{"compound": "CdYBi", "space_group": "P4/nmm", "method": "ML-r2SCAN", "energy width ΔE of the hyperbolic window [eV]": 0.000}
{"compound": "ScAg2Pd10", "space_group": "Fmmm, No. 69", "method": "ML-r2SCAN", "reflectance at the dip [%]": 54.6}
{"compound": "Mg3PtGa3Si2", "space_group": "P-62m, No. 189", "method": "ML-r2SCAN", "position of the lowest plasmon resonance [eV]": 15.6}
{"compound": "(ZnO)0.892(WO3)0.082(Ga2O3)0.026 glass", "method": "ML-r2SCAN+rVV10", "remark": "a learned potential made the glass", "cation coordination number (mean)": 4.28}
{"compound": "Sc6Zn2FeIr7", "space_group": "P3m1, No. 156", "method": "ML-r2SCAN", "650 nm reflectance [%]": 57.9}
{"compound": "Fe4Co3Al", "space_group": "P4/mbm, No. 127", "method": "ML-r2SCAN", "largest atom-resolved magnetic moment [Bohr magnetons]": 2.97}
{"compound": "Sb10H16Br4Se", "space_group": "P3m1, No. 156", "method": "ML-r2SCAN+SOC", "CB spin splitting [meV]": 12.8}
{"compound": "ZrSc3Ti2Nb4Sn6", "space_group": "P1, No. 1", "method": "ML-r2SCAN", "cohesive energy (E_coh) [eV atom⁻¹]": 5.01}